Please note that all values here are machine-learned estimates of the indicated method's results, not actual calculations or measurements. Some random noise has been added.

We consider a layer of Mo(110) on a substrate of Co2Si-type Ni₂Si(100) with Mg at a coverage of 0.91 ML sandwiched between them (remark: not checked against measurements), for which the surrogate r2SCAN meta-GGA separation energy per unit area (after relaxation, impurity kept on the side that minimizes the energy) is about 2.7 J m-2.
For reference, the surrogate r2SCAN+rVV10 relaxed work of adhesion for a film of Co(0001) on rhombohedral oxyfluoride-type YOF(0001) with H at 1/4 monolayer coverage at the interface (remark: this method failed a lab check: a work of adhesion's change between two substrates) is 0.36 J m-2.
With surrogate r2SCAN+rVV10, the work of separation (relaxed separated slabs minus the joined interface, per unit area, with the impurity on its preferred side) for Sn(100)/Hf-terminated orthorhombic perovskite-type SrHfO₃(101) with F at 12.1 atoms per nm² between film and substrate (remark: this method failed a lab check: a work of adhesion's change between two substrates) is about 1.3 J m-2.
Surrogate r2SCAN meta-GGA predicts the relaxed separation energy per unit area for the Ir(111)/ZrO₂(111) (baddeleyite type) stack with N at an areal density of 2.0 nm^-2 between the layers (remark: not checked against measurements) to be 0.6 J m-2.
Method: surrogate r2SCAN+rVV10; property: relaxed interfacial work of separation; structure: Ni(111) bonded to ZrO₂(100) (polar orthorhombic hafnia type) with C at 5.2 atoms per nm² in between (remark: this method failed a lab check: a work of adhesion's change between two substrates); value: about 1.2 J m-2.
Our surrogate r2SCAN meta-GGA estimate of the interfacial work of separation (both surfaces relaxed, impurity retained by the one that binds it more strongly) for In(101) in contact with B-type pentoxide-type Ta₂O₅(111) across an interface containing 11.0 B atoms per square nanometre (remark: not checked against measurements) is 0.71 J m-2.
